Cu₂GeS₃ (010) on a Cu₂ZnSnS₄ (001) substrate; ML-r2SCAN+rVV10 (remark: this method failed a lab check); work of separation W_sep: 1.03 J m⁻²
Y₅Si₃ (10-10) on a GaSb (110) substrate; ML-r2SCAN+rVV10 (remark: this method failed a lab check); work of separation W_sep: 1.94 J m⁻²
Cs17V6Fe11O37 (space group Cm); ML-r2SCAN+U; valence-band hole effective mass: 30.2 m_0
NaV₃O₈ (space group P2₁/m, No. 11); ML-r2SCAN+rVV10; predicted bandgap: 2.08 eV
Cd₂TeSe (space group P-4m2, No. 115), N_Se center, under the most favorable growth conditions for the defect; ML-r2SCAN+rVV10 with HSE06 band edges (remark: further charges may be stable); defect formation energy with E_F halfway between the VBM and CBM: 2.92 eV
junction between La₀.₅Bi₀.₅GaO₃ and La₀.₅Bi₀.₅Al₀.₅Ga₀.₅O₃, coherently strained to (001)-oriented CaHfO₃; an ML model of a dielectric-dependent hybrid + spin-orbit coupling (remark: this method failed a lab check); conduction band discontinuity ΔE_c (positive if higher in La₀.₅Bi₀.₅Al₀.₅Ga₀.₅O₃): -0.17 eV
Tc3Ni2 (space group I4/mmm), (103) surface; ML-r²SCAN; E_surf: 2.74 J m⁻²
Mo₂GaC (0001)/MgSb₂O₆ (101) interface; ML-r2SCAN+rVV10 with HSE06 band edges (remark: this method failed a lab check); electron injection barrier: 0.01 eV
TaC (100)/ML SnS₂ junction; ML-r2SCAN+rVV10; work of adhesion W_adh for rigid separation: 1.32 J m⁻²
Sc₁₀V₄O₂₅ (space group I-4, No. 82); ML-HSE; ion-clamped dielectric constant: 4.58
NaSbP₂S₆ (space group P2₁/c, No. 14); ML-r2SCAN+rVV10 (remark: without LO-TO splitting); ω_max(Γ): 614 cm^-1
a-Si₀.₇₂Hf₀.₂₈O₂; ML-r2SCAN+rVV10 (remark: a learned potential made the glass); per-atom formation energy: -3.14 eV/atom